# Surrogate-model predictions for possibly hypothetical materials

Calculations on Al4Ir2Ru2V3Zr3 (P2_12_12_1) with ML-r²SCAN yield a longitudinal sound speed of 5.95 km/s. With ML-r²SCAN, we obtain for V3Sr3Ge2 (R32) a longitudinal sound speed of 4.17 km/s. With ML-r²SCAN, we obtain for Ag8Pd15Sc6Ta3 (P3) a longitudinal sound speed of 4.40 km/s. With ML-r²SCAN, we obtain for Ge3Tl (I4/mmm) a longitudinal sound speed of 3.27 km/s. Calculations on CaIn2Pd4Y (P-6m2) with ML-r²SCAN yield a longitudinal sound speed of 4.01 km/s. Calculations on MgCu2SiBi2SeS6 (P-1) with ML-r²SCAN yield a longitudinal sound speed of 3.70 km/s. With ML-r²SCAN, we obtain for GeIn2O2Sb (P-4m2) a longitudinal sound speed of 4.16 km/s. With ML-r²SCAN+rVV10, we obtain for AlAsGe2Pb3S5 (P-1) a longitudinal sound speed of 3.00 km/s.